Machine-learning estimates, not calculations

With ML-predicted HSE06, we obtain for a defect pair of a sulfur-on-oxygen substitution and an indium-on-beryllium substitution (SO–InBe) in wurtzite BeO (P6₃mc) a binding energy Eb (positive = bound) for neutral pair from neutral constituents of 0.82 eV. With surrogate HSE06, we obtain for a defect pair of an indium vacancy defect and a carbon-on-oxygen substitution (VIn–CO) in bixbyite In₂O₃ (remark: shallow levels aren't counted) a charge-state transition level (5+/3+) referenced to the VBM of 1.32 eV. Calculations on a defect pair of a sulfur-on-oxygen substitution and a lanthanum-on-zirconium substitution (SO–LaZr) in monoclinic HfZrO₄ (Pc) (ordered alloy structure) with ML-estimated HSE06 (remark: shallow levels aren't counted) yield a charge-state transition level (3+/+) referenced to the VBM of 1.7 eV. Calculations on migration of the Sb_Si–Vac_Si pair in Si (2+ charge state) with ML-estimated r²SCAN yield a migration barrier of 1.59 eV. With ML-estimated HSE06, we obtain for a defect pair of a titanium-on-gallium substitution and a beryllium-on-gallium substitution (TiGa–BeGa) in GaAs (remark: shallow levels aren't counted) an acceptor ionization energy (0/−) of 0.94 eV. Calculations on a defect pair of a lithium-on-calcium substitution and an indium-on-calcium substitution (LiCa–InCa) in fluorite CaF₂ with ML-HSE06 (remark: shallow levels aren't counted) yield a charge-state transition level (0/2−) referenced to the VBM of 8.08 eV. Calculations on a defect pair of a niobium-on-hafnium substitution and an indium-on-hafnium substitution (NbHf–InHf) in monoclinic HfO₂ (P2₁/c) with ML-estimated HSE06 (remark: shallow levels aren't counted) yield a charge-state transition level (−/2−) referenced to the VBM of 4.74 eV. With ML-HSE06, we obtain for a defect pair of an yttrium-on-magnesium substitution and a carbon-on-magnesium substitution (YMg–CMg) in MgO (remark: shallow levels aren't counted) a charge-state transition level (3+/+) referenced to the VBM of 3.74 eV. With ML-estimated HSE06, we obtain for a defect pair of a silicon-on-yttrium substitution and an indium-on-yttrium substitution (SiY–InY) in cubic Y₂O₃ a binding energy Eb (positive = bound) for EF at midgap of 0.37 eV. Calculations on As migration by the interstitial mechanism in GaN (P63mc) (wurtzite, charge +5) with ML-HSE06 yield a migration barrier of 2.19 eV. Calculations on a defect pair of a sodium-on-gallium substitution and an iron-on-gallium substitution (NaGa–FeGa) in β-Ga₂O₃ with ML-estimated HSE06 (remark: shallow levels aren't counted) yield a charge-state transition level (+/0) referenced to the VBM of 0.75 eV. Calculations on a defect pair of a hafnium-on-silicon substitution and a boron-on-silicon substitution (HfSi–BSi) in α-quartz SiO₂ with surrogate HSE06 yield a binding energy Eb (positive = bound) for B_Si′ + Hf_Si× ⇌ (B_Si-Hf_Si)′ of 0.31 eV. Calculations on a defect pair of a tantalum-on-zirconium substitution and a carbon-on-zirconium substitution (TaZr–CZr) in zircon-type ZrSiO₄ with ML-estimated HSE06 yield a binding energy Eb (positive = bound) for C_Zr′′ + Ta_Zr× ⇌ (C_Zr-Ta_Zr)′′ of 0.95 eV. Calculations on a defect pair of a potassium interstitial defect and a scandium-on-indium substitution (Kᵢ–Sc_In) in monoclinic InGaZnO₄ (P2/m) (ordered alloy structure) with surrogate HSE06 yield a binding energy Eb (positive = bound) for neutral pair from neutral constituents of 0.12 eV. Calculations on a defect pair of a silicon vacancy defect and a nitrogen-on-oxygen antisite defect (VSi–NO) in sinoite (Si₂N₂O) with estimated HSE06 (remark: shallow levels aren't counted) yield a charge-state transition level (2+/+) referenced to the VBM of 1.21 eV. With ML-r²SCAN, we obtain for migration of the germanium interstitial in zincblende BAs (F4̄3m) (2+ charge state) a migration barrier of 1.82 eV.